the Ga0.75In0.25As/In0.5625Al0.4375As0.125P0.875 interface on a (001) In0.25Ga0.75As substrate was studied in ML-HSE06+SOC (remark: this method failed a lab check), where its ΔE_c (In0.5625Al0.4375As0.125P0.875 relative to In0.25Ga0.75As) equals 0.61 eV.
Within ML-HSE06+SOC, the AlSb0.75As0.25/MgSe interface on a (001) GaSb substrate (remark: this method failed a lab check) is found to have a ΔE_c (MgSe relative to AlAs0.25Sb0.75) of -0.15 eV.
the Al0.3125Ga0.6875As0.4375P0.5625/AlAs interface on a (001) InAs substrate was studied in ML-HSE06+SOC (remark: this method failed a lab check), where its ΔE_c (AlAs relative to Al0.3125Ga0.6875As0.4375P0.5625) equals 0.21 eV.
In0.1875Ga0.8125As/Zn0.875Cd0.125S0.625Te0.375 on Zn0.5Mg0.5S(110) was studied in ML-HSE06+SOC (remark: this method failed a lab check), where its ΔE_c (Zn0.875Cd0.125S0.625Te0.375 relative to In0.1875Ga0.8125As) equals 0.26 eV.